Machine-learning estimates, not calculations

Task: estimate the surrogate r²SCAN+rVV10 result for Pbam Bi2Al4O9(100) on Pnma PrScO3(001).
Answer: work of separation W_sep 0.9 J m⁻²

Q: What does surrogate r²SCAN+rVV10 give for Pca21 ZrO2 (110) grown on P42/mmc PtS (101)?
A: The work of separation W_sep is 1.3 J m⁻².